Neural-network predictions for real and hypothetical materials:

Q: What does ML-r2SCAN+rVV10 give for Ru4Cu(10-10) (space group P-3m1)?
A: The work function is 4.74 eV.

Task: estimate the ML-DFT-HSE06 result for a substitutional Al impurity at the Ga site (Al(Ga)) in InGaP2 (space group P-4m2) (remark: further charges may be stable).
Answer: (+/0) level relative to the valence band maximum 0.01 eV

Task: estimate the ML-r2SCAN+rVV10 with HSE06 band edges result for the silica(001) (P4_12_12)/hexagonal molybdenum ditelluride (0001) heterojunction, lattice match 2.
Answer: barrier height for holes going from SiO2 to MoTe2 -3.86 eV

Task: estimate the ML-DFT-r2SCAN result for Ta5B6 on zinc oxide (0001).
Answer: interfacial energy γ -0.48 J m-2